| crystal | space group | functional | plasma frequency [eV] |
|---|---|---|---|
| Sn3Pd4Ba2As | P-4m2 | ML-r2SCAN meta-GGA | 3.96 |